Machine-learning estimates, not calculations

ML-predicted HSE06 predicts that the 1NN complex of the S_Si substitutional defect with Pd occupying one Si site in 4H-SiC [P63mc] (remark: shallow levels aren't counted) has a transition level above valence band (0/-1) of 2.71 eV.

surrogate HSE06 predicts that F on O's site next to Te on O's site in monoclinic ZrO2 (remark: shallow levels aren't counted) has a +5/+3 transition level relative to the CBM (downward) of 4.21 eV.

ML-predicted HSE06 gives a complex of C substituting for O and interstitial N in quartz (SiO2) [P3221] a binding energy in the neutral charge state of 3.53 eV.

estimated HSE06 gives the nearest-neighbour configuration of La at a site normally held by Hf and an interstitial C atom in Hf0.5Zr0.5O2 in hafnia's polar orthorhombic form, with Hf and Zr in alternate (001) planes (remark: shallow levels aren't counted) a thermodynamic 0/-1 level above the valence band of 3.2 eV.